Formula	Symmetry	Functional	Result
SnFeLaSrO<sub>6</sub>	Pc	ML-r2SCAN+U and HSE06	electronic permittivity 4.45
TlCdCO<sub>3</sub>F	P-6c2	ML-r²SCAN	estimated band gap 3.69 eV